Estimates, from a fitted model

Table. ML-estimated band-gap energy [eV].
RbBr0.75Cl0.25 | 7.1
LiBiTe$_{1.2}$Se$_{0.8}$ | 0.12
MgCdZn$_2$Te$_4$ (magnesium cadmium zinc telluride) | 2.2
Li$_2$Sb$_4$O$_{11}$ | 3.9
K$_6$Ba(CrO$_5$)$_2$ | 2.4
Fm-3m (PH$_4$)$_2$SnCl$_6$ | 4.2
CdCl$_5$Cs$_2$Tl | 4.0
LiYS$_2$ (lithium yttrium sulfide) (R-3m) | 3.6
SO$_{1.95}$P$_{0.05}$ | 3.1
P2$_1$/c As$_{1.2}$Er$_{0.8}$S$_3$ | 1.9
Ca$_2$TaN$_3$ (calcium tantalum nitride) | 2.7
Zn$_{0.26}$Cd$_{0.74}$O (zinc cadmium oxide) | 2.5
SmTlS2 | 2.0
Al$_2$Zn$_3$N$_4$ (aluminum zinc nitride) | 3.1
Li$_{0.8}$Na$_{0.2}$AlO$_2$ (lithium sodium aluminum oxide) | 7.2
K$_2$Sr$_3$C$_3$O$_9$F$_2$ | 6.4
Na$_2$Ni$_3$(SO$_3$)$_4$ | 3.8
K$_3$FeS$_3$ (potassium iron sulfide) | 1.6
MnCuS$_{1.8}$I$_{0.2}$ | 1.3
Li$_{0.4}$S$_{0.6}$F | 3.8
BaY$_2$S$_4$ (barium yttrium sulfide) | 3.0
CuNi(CAs)$_4$ | 1.7
H5PbSI2.1Br0.9N2 | 2.1
Ga$_{1.2}$In$_{0.8}$Se$_3$ (gallium indium selenide) | 2.2